Rough figures, taken from calculations and perturbed at random.

The approximate DFT-HSE06 number for the Ec − ε(2+/+) of F on O's site next to N on O's site in HfSiO4 (I41/amd) is 5.70 eV.
Next is magnesium substituting for zirconium adjacent to magnesium substituting for zirconium in m-ZrO2 (remark: the host may rearrange around Mg_Zr–Mg_Zr(0)), where approximate DFT-r2SCAN puts the complex binding energy (Mg_{Zr}^0 + Mg_{Zr}^0 → (Mg_{Zr}-Mg_{Zr})^0, positive = bound) at 0.95 eV.
For diffusion of the Pd_{Ni}-V_{Ni} complex in NiSi (Pnma, #62, orthorhombic), the approximate DFT-r2SCAN energy barrier for three-dimensional migration is about 2.78 eV.
Checked the approximate r²SCAN+rVV10 with HSE06 band edges conduction band lineup (K2PtS2 measured from GeS) for K2PtS2 (001)/GeS (001) and got 0.8 eV.
The metastable ε(-/2-) − Ev that approximate DFT-HSE06 assigns to lithium substituting for zinc adjacent to an indium monovacancy in InGaZnO4 (P2/m, #10, ordered mixed crystal) (remark: the host may rearrange around Li_Zn–v_In(-1); Li_Zn–v_In can rearrange into a lower defect) is 2.45 eV.
Note that the approximate DFT-r2SCAN Arrhenius activation energy for diffusion for Ta migration by the vacancy mechanism in Ru (P63/mmc, hcp, on Ru's site, paired with a vacancy of Ru) is about 5.31 eV.
Result for a Σ19(116) grain boundary in Mo with S for its roomy atom, approximate DFT-r2SCAN level, energy of segregation per defect: -1.86 eV.
Within the approximate DFT-HSE06 approximation, the highest saddle-point energy for solute jumps for diffusion of the Se_{P}-V_{P} complex in InP (doubly positive) (remark: The guest and the vacancy have formal charges of one sign, so they may repel, and be kept together only by the definition) takes the value 2.35 eV.
Going by approximate DFT-r2SCAN, the lowest site segregation energy ΔE_seg for S in Co at 700 K should be about -1.49 eV.
In approximate DFT-r2SCAN, the upper bound on the 3D migration barrier associated with sodium hopping between interstitial positions in SnO (P4/nmm, #129, tetragonal, singly positive) is about 1.1 eV.
For S in place of As at the interface of In0.5Al0.5As on In0.5Ga0.5As(001) (1.44×10¹⁴ per cm²), the E(solute at interface) − E(solute in bulk In0.5Ga0.5As) at the approximate DFT-r2SCAN level of theory is 0.01 eV.
For substitutional Be on Ge or Si sites at the Ge/Si(110) interface (1.59×10¹⁴ atoms/cm²), the impurity energy in bulk germanium relative to bulk silicon expected from approximate DFT-r2SCAN is about -1.28 eV.
Note on LaScO3/Sr0.5Pb0.5ZrO3 on LaScO3(001): valence band lineup (LaScO3 measured from Sr0.5Pb0.5ZrO3) with approximate dielectric-dependent hybrid+SOC is about -1.00 eV.
The entry for Cd in the Rh matrix (T = 700 K) records the approximate DFT-r2SCAN lowest site segregation energy ΔE_seg as about -0.9 eV.
In the case of gallium substituting for silicon adjacent to gallium substituting for silicon in alpha-quartz SiO2, the complex binding energy (neutral defects, positive = bound) from approximate DFT-HSE06 is 0.26 eV.
